A fitted model's guesses for possibly hypothetical materials (not first-principles results)

When Ca$_6$HfO$_{10}$Zr (space group C2/m) is calculated with ML-r²SCAN, the total (electronic + ionic) dielectric constant is 17.

We ran ML-r²SCAN on the (10-11) surface of MnNi3Ge4 (space group R-3m) and found that its work function Φ is 4.6 eV.

We ran ML-r²SCAN on the (0001) surface of MgGa2O4 (space group R3m) and found that its meta-GGA (r2SCAN) adsorption energy for *F is 0.7 eV.

We ran ML-HSE06 on IrMg$_2$NiP$_2$ (space group Ibam) and found that its predicted E$_{gap}$ is 0.0 eV.

When SrTa2V2O11 (space group Cm) is calculated with ML-r²SCAN, the electron effective mass m* is 1.2 m_e.

We ran ML-r²SCAN on Sr4VO (space group Cmcm) and found that its bulk modulus B$_0$ is 21 GPa.

When the AgZn/3C-SiC(100) interface is calculated with ML-r²SCAN, the interfacial energy is 1.7 J m-2.

When monolayer InSe on IrO2(110) is calculated with ML-r2SCAN+rVV10 with HSE06 band edges (remark: this method failed a lab check), the n-type SBH is 1.0 eV.